Values estimated by a neural network for materials that may not exist

We ran ML-r2SCAN+rVV10 with HSE06 band edges on Pm-3m Fe4N(110) on Fm-3m ZrO2(110) (remark: this method failed a lab check) and found that its E_c − E_F at the interface is 1.37 eV.
We ran ML-r2SCAN+rVV10 with HSE06 band edges on hexagonal GaN (10-10) with a bcc W (110) overlayer (remark: this method failed a lab check) and found that its E_c − E_F at the interface is 1.05 eV.
When rhombohedral LaCuO2 (01-12) with a fcc Au (100) overlayer is calculated with ML-r2SCAN+rVV10 with HSE06 band edges (remark: this method failed a lab check), the E_c − E_F at the interface is 2.15 eV.
We ran ML-r2SCAN+rVV10 with HSE06 band edges on tetragonal Ba3SiO5 (001) with a bcc Cs (110) overlayer, coincidence cell 3 (remark: this method failed a lab check) and found that its E_c − E_F at the interface is 2.28 eV.
When orthorhombic Ta3N5 (001) with a tetragonal Ni2B (110) overlayer, coincidence cell 2 is calculated with ML-r2SCAN+rVV10 with HSE06 band edges (remark: this method failed a lab check), the E_c − E_F at the interface is 0.47 eV.
When Pm-3m ZrRh3(111) on Pm-3m SrTiO3(110) is calculated with ML-r2SCAN+rVV10 with HSE06 band edges (remark: this method failed a lab check), the E_c − E_F at the interface is 0.17 eV.
We ran ML-r2SCAN+rVV10 with HSE06 band edges on cubic NaCl (100) with a cubic LaPb3 (100) overlayer (remark: this method failed a lab check) and found that its E_c − E_F at the interface is 1.33 eV.
We ran ML-r2SCAN+rVV10 with HSE06 band edges on cubic ZnSe (100) with a hexagonal Ho (10-10) overlayer, coincidence cell 2 (remark: this method failed a lab check; 4f levels left out) and found that its E_c − E_F at the interface is 0.90 eV.
When zinc-blende AlSb (110) with a delafossite PtCoO2 (11-20) overlayer is calculated with ML-r2SCAN+rVV10 with HSE06 band edges (remark: this method failed a lab check), the E_c − E_F at the interface is 1.02 eV.
We ran ML-r2SCAN+rVV10 with HSE06 band edges on P63/mmc Ta2AlC(0001) on P42/nmc HfO2(100) (remark: this method failed a lab check) and found that its E_c − E_F at the interface is 1.53 eV.
When orthorhombic SrZrO3 (101) with a rock-salt TbAs (100) overlayer is calculated with ML-r2SCAN+rVV10 with HSE06 band edges (remark: this method failed a lab check; 4f levels left out), the E_c − E_F at the interface is 1.30 eV.
We ran ML-r2SCAN+rVV10 with HSE06 band edges on orthorhombic CsS (010) with a hexagonal Hf (0001) overlayer (remark: this method failed a lab check) and found that its E_c − E_F at the interface is 1.63 eV.
When trigonal SiO2 (10-10) with a hcp Os (10-10) overlayer, coincidence cell 2 is calculated with ML-r2SCAN+rVV10 with HSE06 band edges (remark: this method failed a lab check), the E_c − E_F at the interface is 3.92 eV.
When P63/mmc Ti2AlC(0001) on P4/nmm WO3(001) is calculated with ML-r2SCAN+rVV10 with HSE06 band edges (remark: this method failed a lab check), the E_c − E_F at the interface is -1.02 eV.
We ran ML-r2SCAN+rVV10 with HSE06 band edges on ε-GaSe (0001) with a CrB-type NiB (110) overlayer, coincidence cell 2 (remark: this method failed a lab check) and found that its E_c − E_F at the interface is 0.47 eV.
We ran ML-r2SCAN+rVV10 with HSE06 band edges on wurtz-stannite Cu2CdSiS4 (010) with a hexagonal YCu5 (11-21) overlayer (remark: this method failed a lab check) and found that its E_c − E_F at the interface is 0.93 eV.